Surrogate-model predictions

Compound & Space group & System & Theory & Remark & Result \\
\hline
monoclinic hafnia & P2$_{1}$/c & H in an interstitial position adjacent to Li in an interstitial position (H$_{\mathrm{i}}$–Li$_{\mathrm{i}}$) & surrogate DFT-HSE06 & - & binding energy E$_{b}$ for neutral pair from neutral constituents (isolated defects minus complex) 3.36 eV \\
4H-silicon carbide & - & Mg substitutional on Si adjacent to a Sb substitutional on C (Mg$_{\mathrm{Si}}$–Sb$_{\mathrm{C}}$) & surrogate DFT-HSE06 & - & binding energy E$_{b}$ for neutral pair from neutral constituents (isolated defects minus complex) 4.11 eV \\
gallium(III) nitride & - & C substitutional on N adjacent to F in an interstitial position (C$_{\mathrm{N}}$–F$_{\mathrm{i}}$) & ML-estimated DFT-HSE06 & shallow levels aren't counted & (0/1-) defect level above the top of the valence band 1.82 eV \\
α-aluminum oxide & R-3c & Si substitutional on Al adjacent to a Te substitutional on O (Si$_{\mathrm{Al}}$–Te$_{\mathrm{O}}$) & ML-predicted DFT-HSE06 & - & binding energy E$_{b}$ for Si$_{\mathrm{Al}}^{•}$ + Te$_{\mathrm{O}}^{••••}$ -> (Si$_{\mathrm{Al}}$-Te$_{\mathrm{O}}$)$^{•••••}$ (isolated defects minus complex) -1.04 eV \\
monoclinic zirconium dioxide & P2$_{1}$/c & Ba substitutional on Zr adjacent to a Se substitutional on O (Ba$_{\mathrm{Zr}}$–Se$_{\mathrm{O}}$) & ML-predicted DFT-HSE06 & shallow levels aren't counted & (4+/2+) defect level below the bottom of the conduction band 4.37 eV \\
silicon & - & substitutional Ag impurity adjacent to a substitutional In impurity (Ag$_{\mathrm{Si}}$–In$_{\mathrm{Si}}$) & surrogate DFT-HSE06 & - & binding energy E$_{b}$ for Fermi energy at the conduction band edge (isolated defects minus complex) 0.49 eV \\
aluminum nitride & - & Na substitutional on Al adjacent to a native N interstitial (Na$_{\mathrm{Al}}$–N$_{\mathrm{i}}$) & ML-DFT-HSE06 & - & binding energy E$_{b}$ for neutral pair from neutral constituents (isolated defects minus complex) 3.25 eV \\
alpha-quartz silicon dioxide & - & N in an interstitial position adjacent to Na in an interstitial position (N$_{\mathrm{i}}$–Na$_{\mathrm{i}}$) & surrogate DFT-HSE06 & - & binding energy E$_{b}$ for neutral pair from neutral constituents (isolated defects minus complex) 5.21 eV \\